Estimates for ideal, clean interfaces

surrogate r2SCAN+rVV10 gives P63/m Nb3Te4 (10-10) with a Pnma Ir2Si (010) overlayer a work of separation of 2.05 J/m2.

surrogate r2SCAN+rVV10 gives Fm-3m Cs2TeCl6 (110) with a Pm-3n W (110) overlayer (remark: this method failed a lab check: work of separation) a work of separation of 2.07 J/m2.

surrogate r2SCAN+rVV10 gives Pm-3n Mo3Ga(100) on I41md NbP(001) a work of separation of 5.2 J/m2.

surrogate r2SCAN+rVV10 gives Pm-3m YZn (110) with a Pm-3m NiAl (110) overlayer a work of separation of 2.77 J/m2.

surrogate r2SCAN+rVV10 gives P63/mmc Co (10-10) with a P6/mmm YSi2 (10-11) overlayer a work of separation of 3.23 J/m2.

surrogate r2SCAN+rVV10 predicts that Pa-3 PdSb2(111) on Fm-3m Na2S(111) (remark: this method failed a lab check: work of separation) has a work of separation of 1.13 J/m2.

surrogate r2SCAN+rVV10 predicts that P-4m2 InGaAs2 (112) [zincblende (110)] with a Fm-3m PbS (110) overlayer has a work of separation of 0.92 J/m2.

surrogate r2SCAN+rVV10 gives Fm-3m BaSe (100) with a P-43m Cu3NbSe4 (110) overlayer a work of separation of 0.65 J/m2.

surrogate r2SCAN+rVV10 gives P63/mmc Zr2InN (0001) with a Fm-3m Ag (111) overlayer a work of separation of 2.99 J/m2.

surrogate r2SCAN+rVV10 predicts that Ima2 Ba2In2O5 (100) with a P42/mnm GeO2 (100) overlayer has a work of separation of 1.63 J/m2.

surrogate r2SCAN+rVV10 gives Pnma Sr2Si (100) with an I4/mmm Ba2HfS4 (001) overlayer a work of separation of 0.93 J/m2.

surrogate r2SCAN+rVV10 predicts that P21/c Ag2SiS3 (001) with a Fm-3m NaF (100) overlayer has a work of separation of 0.31 J/m2.

surrogate r2SCAN+rVV10 predicts that I-42m Ag2BaGeS4 (100) with a Fm-3m PrH2 (111) overlayer (remark: this method failed a lab check: work of separation) has a work of separation of 1.21 J/m2.

surrogate r2SCAN+rVV10 predicts that I-4 ZnGa2S4 (100) with an I4/mmm TiGa3 (001) overlayer (remark: this method failed a lab check: work of separation) has a work of separation of 1.37 J/m2.

surrogate r2SCAN+rVV10 gives F-43m CdSe (110) with a Fd-3m SrPd2 (110) overlayer (remark: this method failed a lab check: work of separation) a work of separation of 1.47 J/m2.

surrogate r2SCAN+rVV10 gives P21/m ZrS3(001) on Pna21 ZnSiN2(010) a work of separation of 0.38 J/m2.

surrogate r2SCAN+rVV10 predicts that Fm-3m NdTe(100) on Pnma GeS(100) (remark: this method failed a lab check: work of separation) has a work of separation of 0.74 J/m2.

surrogate r2SCAN+rVV10 predicts that F-43m InAs (100) with an I4/mcm RbN3 (001) overlayer has a work of separation of 0.81 J/m2.

surrogate r2SCAN+rVV10 gives Fm-3m Na2Se (110) with a P3221 SiO2 (01-11) overlayer a work of separation of 1.69 J/m2.

surrogate r2SCAN+rVV10 predicts that I4/mcm Mo5Ge3 (110) with a P21/m Nb2Se3 (10-1) overlayer has a work of separation of 1.44 J/m2.

surrogate r2SCAN+rVV10 predicts that I4/mmm Gd2BiO2 (001) with a Pm-3m ScPt3 (110) overlayer has a work of separation of 3.77 J/m2.

surrogate r2SCAN+rVV10 gives I41/amd Sn (101) with an I4/mmm SrGa4 (101) overlayer a work of separation of 1.19 J/m2.

surrogate r2SCAN+rVV10 gives the Li (110)/B-terminated ScB2 (0001) (aluminium diboride structure) interface (remark: this method has passed no lab check, and failed one on pairs that react) a work of separation of 4.22 J/m2.

surrogate r2SCAN+rVV10 gives Pmmm KAuO2 (011) with a P63mc AlN (10-10) overlayer a work of separation of 1.49 J/m2.

surrogate r2SCAN+rVV10 gives P63/mmc TiSe (10-10) with a P63/mmc Ti (10-11) overlayer a work of separation of 2.83 J/m2.

surrogate r2SCAN+rVV10 predicts that Al(111) on N-ended Ta2N(−12−11) (ε-Fe2N structure) (remark: this method has passed no lab check, and failed one on pairs that react) has a work of separation of 2.61 J/m2.

surrogate r2SCAN+rVV10 predicts that F-43m InAs (100) with a Fm-3m LiH (100) overlayer has a work of separation of 0.45 J/m2.

surrogate r2SCAN+rVV10 gives P63/mcm Hf5Ge3 (10-10) with a P21/c Pt5Se4 (001) overlayer a work of separation of 3.27 J/m2.

surrogate r2SCAN+rVV10 gives F-43m GaAs(110) on I-42m Cu2CdGeSe4(001) a work of separation of 0.45 J/m2.

surrogate r2SCAN+rVV10 gives R-3c CaCO3(10-14) on Cmce KO(111) a work of separation of 0.4 J/m2.

surrogate r2SCAN+rVV10 gives P63/mmc Ru(10-10) on Fd-3m SrPd2(100) a work of separation of 3.21 J/m2.

surrogate r2SCAN+rVV10 predicts that Pm-3m HfRu (100) with a Pm-3m ScPt3 (100) overlayer has a work of separation of 5.73 J/m2.